{"compound": "Sn2Au4Ca", "space_group": "I4/mcm", "system": "neutral Ca vacancy defect, in the calcium-rich limit", "method": "ML-r²SCAN", "defect formation energy [eV]": 2.91}
{"compound": "CdHg2BeS4", "space_group": "I-42m", "method": "ML-HSE", "estimated band gap [eV]": 1.72}
{"compound": "amorphous ZrPtWHf (atomic ratio Zr:Pt:W:Hf = 64:18:12:6)", "method": "ML-r²SCAN", "remark": "a learned potential made the glass", "formation energy [eV/atom]": -0.28}
{"compound": "Rh3ScSi2", "space_group": "P6/mmm", "system": "(10-11)-oriented surface", "method": "ML-r²SCAN", "work function [eV]": 4.55}
{"compound": "PdHoGe", "space_group": "P-62m", "system": "neutral Ge vacancy defect, in the germanium-rich limit", "method": "ML-r²SCAN", "defect formation energy [eV]": 2.11}
{"compound": "Lu5Si3/Si(110) metal-semiconductor junction", "method": "ML-r²SCAN", "interface energy [J/m²]": 0.83}
{"compound": "ThPb2O4", "space_group": "P4/nmm", "system": "(110)-oriented surface", "method": "ML-r²SCAN+U", "surface energy [J/m2]": 0.36}
{"compound": "Zn2CdRb2S4", "space_group": "C2/m", "method": "ML-HSE", "estimated band gap [eV]": 2.91}